Approximate values from a learned model for possibly hypothetical materials:

Compound & Theory & Remark & Work of adhesion W$_{ad}$ (at most 2γ_metal) [J/m^2] \\
\hline
Mg(0001)/wolframite-type ZnWO$_4$(010) stack & ML-r²SCAN+rVV10 & this method failed a lab check & 0.95 \\
Ir(111)/fluorite-type BaF$_2$(111) stack & ML-r²SCAN+rVV10 & this method failed a lab check & 0.56 \\
Sr(001)/Si-terminated A15-type V$_3$Si(111) stack & ML-r²SCAN+rVV10 & this method failed a lab check & 0.84 \\
Na(110)/wolframite-type MgWO$_4$(010) stack & ML-r²SCAN+rVV10 & this method failed a lab check & 0.457 \\
Tl(0001) on TiAl-ended Ti3AlC(001) (antiperovskite structure) & ML-r²SCAN+rVV10 & this method failed a lab check & 0.94 \\
Sn(100)/rutile-type OsO$_2$(110) stack & ML-r²SCAN+rVV10 & this method failed a lab check & 1.20 \\
Ni(001)/wurtzite-type AlN(10$\bar{1}$0) stack & ML-r²SCAN+rVV10 & this method failed a lab check & 2.86 \\
Mg(0001)/FeSi-type RhSi(110) stack & ML-r²SCAN+rVV10 & this method failed a lab check & 1.33 \\
W(110)/ruthenium diboride-type RuB$_2$(110) stack & ML-r²SCAN+rVV10 & this method failed a lab check & 5.1 \\
Au(111) on Si-ended Mo5Si3(110) (W5Si3 structure) & ML-r²SCAN+rVV10 & this method failed a lab check & 2.30 \\
Rh(001)/Mo-terminated A15-type Mo$_3$Si(001) stack & ML-r²SCAN+rVV10 & this method failed a lab check & 5.2 \\
AgMg(110) on TaC(110) (rock salt structure) & ML-r²SCAN+rVV10 & this method failed a lab check & 2.16 \\
In(101)/ζ-Fe2N-type W$_2$C(101) stack & ML-r²SCAN+rVV10 & this method failed a lab check & 1.02 \\
CuPd(110)/Ti-terminated 211 MAX-type Ti$_2$GaC(0001) stack & ML-r²SCAN+rVV10 & this method failed a lab check & 3.91 \\
Pb(001)/delafossite-type CuAlO$_2$(01$\bar{1}$2) stack & ML-r²SCAN+rVV10 & this method failed a lab check & 0.51 \\
CuPd(110)/W5Si3-type W$_5$Si$_3$(101) stack & ML-r²SCAN+rVV10 & this method failed a lab check & 3.86 \\
Fe(110)/FeB-type TiSi(001) stack & ML-r²SCAN+rVV10 & this method failed a lab check & 3.69 \\
Al(111)/X1 oxyorthosilicate-type La$_2$SiO$_5$($\bar{1}$01) stack & ML-r²SCAN+rVV10 & this method failed a lab check & 0.90 \\
Mo(110)/YB-terminated aluminium diboride-type YB$_2$(11$\bar{2}$1) stack & ML-r²SCAN+rVV10 & this method failed a lab check & 3.81 \\
Rh(001)/FeB-type TiSi(210) stack & ML-r²SCAN+rVV10 & this method failed a lab check & 5.1 \\
Ir(111)/shcherbinaite-type V$_2$O$_5$(001) stack & ML-r²SCAN+rVV10 & this method failed a lab check & 0.83 \\
Cu(001)/baryte-type BaSO$_4$(100) stack & ML-r²SCAN+rVV10 & this method failed a lab check & 0.54 \\
Ir(111)/calcium hexaboride-type LaB$_6$(111) stack & ML-r²SCAN+rVV10 & this method failed a lab check & 2.82 \\
Nb(110)/N-terminated ε-Fe2N-type Ta$_2$N(11$\bar{2}$1) stack & ML-r²SCAN+rVV10 & this method failed a lab check & 3.97 \\
Cr(110)/fluorite-type ThO$_2$(110) stack & ML-r²SCAN+rVV10 & this method failed a lab check & 1.58 \\
TiAl(101)/Ga$_2$O$_3$(0001) (corundum type) stack & ML-r²SCAN+rVV10 & this method failed a lab check & 2.01 \\
Ga(010)/TaN-terminated ε-Fe2N-type Ta$_2$N(11$\bar{2}$1) stack & ML-r²SCAN+rVV10 & this method failed a lab check & 2.57 \\
Ni(001)/MnP-type NiSi(011) stack & ML-r²SCAN+rVV10 & this method failed a lab check & 4.05 \\
NiAl(110)/TiAl-terminated antiperovskite-type Ti$_3$AlC(001) stack & ML-r²SCAN+rVV10 & this method failed a lab check & 2.84 \\
Ni(001)/fluorite-type SrF$_2$(110) stack & ML-r²SCAN+rVV10 & this method failed a lab check & 0.63 \\
Ni(001) on LiCl(001) (rock salt structure) & ML-r²SCAN+rVV10 & this method failed a lab check & 0.57 \\
Ru(0001)/rock salt-type KCl(110) stack & ML-r²SCAN+rVV10 & this method failed a lab check & 0.56 \\